Estimates, from a fitted model

Columns: ML-estimated band-gap energy [eV]; ML-estimated static dielectric constant; ML-estimated highest phonon frequency [cm-1]
Na6Zn0.25Ni0.75Sn2, 0.47, 17, 251
Eu0.9Bi0.1H2C2O6, 3.1, 6.2, 2495
CsSc(TeO3)2, 3.9, 12, 793
Tb2TeO6, 4.0, 14, 754
KTbS1.6Se0.4, 3.4, 11, 266
ordered Zn1.75Cd0.25O3, 3.1, 10, 721
Ta2CuPb3O9, 2.4, 60, 831
Ba4Al5TlO12, 4.8, 14, 899
Ag1.98Fe0.02ZnScF7, 4.4, 9, 576
KLi0.4Ag0.6Se, 2.2, 9, 335
La4W6O19, 0.9, 24, 772
Ba0.73Sr0.27Te, 3.2, 11, 123
Ca2BrN, 3.0, 12, 425
CsTi0.71W1.29O6, 3.3, 24, 1000
PrTiAgO4 (#57), 3.1, 41, 761
KBSe0.03O1.97, 5.2, 5.8, 1528
Sr0.8Ba0.2NdSi2S6, 3.1, 13, 564
KCaTiO3F, 4.2, 25, 820
In8S1.62Te13.38, 1.0, 23, 268
Rb2ZnGe3Se8, 2.3, 9, 320
KAsY2S6, 2.4, 12, 414
In0.4Ga1.6Te3, 1.1, 14, 246
Cr2SeBr3Cl, 1.5, 7.4, 348
Lu(BiS2)2, 1.1, 51, 294
Ta3BiSe2O11F4, 3.6, 26, 966
Yb(BF4)3, 5.6, 4.4, 1146
KSb0.4Y0.6S5, 2.3, 10, 472
Hg0.68Cd0.32O, 2.0, 10, 642
Ba2MgSO6, 5.7, 11, 962
AgHg0.96Mg0.04PS4, 2.4, 13, 539
NaLa0.94Nd0.06CaMoO6, 3.0, 20, 801
La2MgTi3O10, 3.4, 44, 837